{"compound": "WFe glass (atomic ratio W:Fe = 76:24)", "method": "ML-DFT (r2SCAN)", "remark": "a learned potential made the glass", "volumetric mass density [g/cc]": 16.5}